Surrogate-model predictions

## hexagonal ThNi2(0001) grown on trigonal Li2CeP2(0001)
ML-r2SCAN+rVV10 results
remark: this method failed a lab check: work of separation
interfacial work of separation: 2.24 J m⁻²

## I4/mmm ZrH2(101) on Fm-3m NdSe(100)
ML-r2SCAN+rVV10 results
interfacial work of separation: 1.2 J m⁻²

## orthorhombic HfGe2(010) grown on hexagonal Ta4AlC3(0001)
ML-r2SCAN+rVV10 results
interfacial work of separation: 4.32 J m⁻²

## tetragonal FePd(101) grown on cubic LuMg(111)
ML-r2SCAN+rVV10 results
interfacial work of separation: 3.47 J m⁻²

## cubic Ir(100) grown on cubic Na(110)
ML-r2SCAN+rVV10 results
interfacial work of separation: 1.98 J m⁻²

## orthorhombic MoP2(021) grown on hexagonal AlN(10-10)
ML-r2SCAN+rVV10 results
remark: this method failed a lab check: work of separation
interfacial work of separation: 1.81 J m⁻²

## P63/mcm Ta5N6(0001) on P63/mmc Ti(0001)
ML-r2SCAN+rVV10 results
interfacial work of separation: 5.23 J m⁻²

## P4/nmm LaSF(001) on Pmc21 ScAlN2(010) [wurtzite (10-10)]
ML-r2SCAN+rVV10 results
interfacial work of separation: 1.05 J m⁻²

## Pm-3m VTc(110) on P-3m1 SrZn2P2(0001)
ML-r2SCAN+rVV10 results
remark: this method failed a lab check: work of separation
interfacial work of separation: 2.33 J m⁻²

## tetragonal TaTe4(100) grown on W(110) (Im-3m)
ML-r2SCAN+rVV10 results
interfacial work of separation: 2.1 J m⁻²

## cubic HoHg(110) grown on tetragonal SnO(001)
ML-r2SCAN+rVV10 results
remark: this method failed a lab check: work of separation
interfacial work of separation: 1.18 J m⁻²

## cubic LaPt2(110) grown on cubic HoMg(100)
ML-r2SCAN+rVV10 results
interfacial work of separation: 3.18 J m⁻²